Machine-learning estimates, not calculations

estimated HSE06 predicts that a complex of Sr substituting for Si and an O atom at an interstitial site in 4H-SiC (remark: shallow levels aren't counted) has a position of the 0/-1 level above the VBM of 1.48 eV.

surrogate r2SCAN predicts that Mg-site P with an adjacent Mg vacancy with charge -1 in rock-salt MgO has a migration barrier of 2.81 eV.

estimated HSE06 gives a complex of a Cu_Hf substitution and a Hf interstitial in monoclinic HfO2 [P21/c] (remark: shallow levels aren't counted) a ε(-1/-2) referenced to the valence band edge of 5.29 eV.

ML-estimated HSE06 gives a fluorine interstitial paired with interstitial silicon in quartz (SiO2) [P3221] a binding energy (positive if they attract) (Fermi level at mid-gap) of 3.46 eV.

estimated HSE06 gives a single Na interstitial immediately neighbouring the Si-on-O substitution in zircon-type HfSiO4 a reaction energy gain for Si_O(-1) + Na_i(+1) → Si_O–Na_i(0) of 1.03 eV.

ML-predicted HSE06 gives the Ga_P substitutional defect and Mg occupying one In site side by side in zinc-blende InP an energy lowering upon pairing, Ga_P(-1) + Mg_In(-1) → Ga_P–Mg_In(-2) of -0.27 eV.

ML-predicted HSE06 predicts that Zr on Al's site next to interstitial Cu in α-Al2O3 (remark: shallow levels aren't counted) has a thermodynamic charge transition level (+4/+3) from the valence band of 0.38 eV.

ML-HSE06 predicts that the 1NN complex of substitutional F on the O site with a single Cl atom replacing O in anatase (TiO2) (remark: shallow levels aren't counted) has a transition level above valence band (+4/+2) of 1.03 eV.

surrogate HSE06 predicts that Sb on Ga's site next to Ta on Ga's site in wurtzite GaN has a binding energy (positive if they attract) (Sb_Ga(+2) + Ta_Ga(0) + e⁻ → Sb_Ga–Ta_Ga(+1)) of 0.44 eV.

ML-HSE06 gives Ge substituting for In in the first coordination shell of substitutional Sc on the In site in bixbyite In2O3 [Ia-3] a stabilization energy of the pair in Ge_In(+1) + Sc_In(+1) → Ge_In–Sc_In(+2) of -0.05 eV.

surrogate HSE06 predicts that Si hopping via vacancies in GaSb [F-43m] (zinc-blende, on Ga's site, paired with a vacancy of Ga, charge -2) has a long-range migration barrier of 1.97 eV.

ML-predicted HSE06 gives the 1NN complex of one Mo atom in place of a host Zr atom with Cu occupying one Zr site in monoclinic ZrO2 [P21/c] (remark: shallow levels aren't counted) a +2/+1 transition level relative to the CBM (downward) of 4.61 eV.

ML-predicted HSE06 gives the first-neighbour pair formed by a single Ga atom replacing O and the F-on-O substitution in HfZrO4 [Pc] (an ordered alloy) an energy released by the reaction F_O(+1) + Ga_O(-3) → F_O–Ga_O(-2) of 0.94 eV.

ML-HSE06 gives one Fe atom in an interstitial position with an empty Sn lattice site as its nearest neighbour in rutile SnO2 (remark: shallow levels aren't counted) an energy of the +2/+1 transition above the valence band top of 1.06 eV.

surrogate HSE06 gives a complex of La on the Si site and Y on the Si site in beta-Si3N4 (remark: shallow levels aren't counted) a transition level above valence band (-1/-2) of 2.04 eV.

estimated r2SCAN gives migration of interstitial aluminum in ZnTe [F-43m] (zinc-blende, charge +1) a kinetic barrier to long-range diffusion of 0.86 eV.